Estimates, from a fitted model

# ML-estimated enthalpy of formation [eV per atom]; ML-estimated volume per atom [Å³]; ML-estimated highest optical phonon frequency [THz]; ML-estimated Debye temperature [K]
CsP$_{3}$ is -0.38, 32.2, 18, 157
NbPtClF$_{10}$ is -2.0, 15.31, 24, 190
Zr$_{5}$Au$_{3}$ is -0.47, 20.4, 6.7, 245
CaOs$_{2}$ is -0.03, 17.91, 8.4, 264
LiAuBr$_{4}$ is -0.71, 27.6, 10, 125
Li$_{6}$Zn$_{9}$As$_{8}$ is -0.54, 17.87, 9.4, 375
Sr$_{4}$FeN$_{3}$O (Pbca) is -1.3, 18.59, 24, 318
MgNb (P2/c) is 0.04, 19.46, 9.0, 338
Y3InS is -1.2, 25.3, 9.3, 286
EuCu is -0.17, 26.7, 4.5, 171
Sm$_{2}$GeRu$_{2}$SeS$_{8}$ is -1.2, 20.5, 13, 296
Li2SiF6 is -3.4, 10.10, 23, 468
Zr3Pd2 is -0.56, 19.52, 6.7, 230
CrGa$_{3}$ (P4$_{2}$/mnm) is -0.11, 16.27, 9.4, 381
Cs$_{6}$Be$_{5}$F$_{16}$ is -3.4, 18.75, 24, 207
Hf$_{5}$As$_{3}$ is -1.0, 19.10, 7.6, 258
ZnH$_{2}$ is 0.04, 11.14, 54, 326
Si3As4 is -0.12, 22.0, 14, 322
SiTi$_{3}$ is -0.52, 15.87, 11, 436
Nb2Mn is -0.06, 15.96, 8.9, 368
AsH$_{4}$ClO$_{4}$ is -1.0, 11.87, 92, 288
Ba$_{2}$TeO$_{5}$ (C2/m) is -2.4, 15.62, 22, 330
Al$_{2}$Co is -0.40, 13.65, 12, 578
Mn$_{11}$V$_{2}$ is -0.12, 12.68, 9.7, 431